Estimated by a model fitted to DFT

estimated r²SCAN+rVV10 gives cubic Ni (110)/orthorhombic Hf$_3$AlN (001) a work of separation of 4.48 J/m².

estimated r²SCAN+rVV10 gives trigonal Co$_2$AlSi$_2$ (11$\bar{2}$0)/cubic CaF$_2$ (111) (remark: this method failed a lab check: work of separation) a work of separation of 0.51 J/m².

estimated r²SCAN+rVV10 predicts that orthorhombic ZrSi$_2$ (001)/monoclinic HgCdO$_2$ (11$\bar{1}$) (remark: this method failed a lab check: work of separation) has a work of separation of 2.18 J/m².

estimated r²SCAN+rVV10 gives tetragonal Ti$_5$Te$_4$ (110)/trigonal Ho$_2$O$_2$Se (01$\bar{1}$1) (remark: this method failed a lab check: work of separation) a work of separation of 1.16 J/m².

estimated r²SCAN+rVV10 predicts that hexagonal TiB$_2$ (10$\bar{1}$2)/tetragonal HgI$_2$ (001) (remark: this method failed a lab check: work of separation) has a work of separation of 1.8 J/m².

estimated r²SCAN+rVV10 gives cubic Cr (100)/orthorhombic MoGe$_2$ (101) a work of separation of 3.22 J/m².

estimated r²SCAN+rVV10 gives tetragonal AlGaAs$_2$ (100) [zincblende (110)]/orthorhombic Ba$_2$ZnAs$_2$ (010) a work of separation of 0.61 J/m².

estimated r²SCAN+rVV10 gives Au (001) bonded to SrF$_2$ (110) (remark: this method failed a lab check: a work of adhesion's change between two substrates) a work of separation of 0.52 J/m².

estimated r²SCAN+rVV10 predicts that cubic Cu$_3$VS$_4$ (110)/rhombohedral NdAlO$_3$ (11$\bar{2}$0) has a work of separation of 0.96 J/m².

estimated r²SCAN+rVV10 gives Fm-3m ZrO2(110) on P-1 Mg2V2O7(001) a work of separation of 1.4 J/m².

estimated r²SCAN+rVV10 gives Ca(001) on C-ended W2C(110) (ζ-Fe2N structure) (remark: this method has passed no lab check, and failed one on pairs that react) a work of separation of 2.65 J/m².

estimated r²SCAN+rVV10 predicts that tetragonal NbAs (001)/tetragonal Nb$_4$N$_5$ (100) has a work of separation of 3.26 J/m².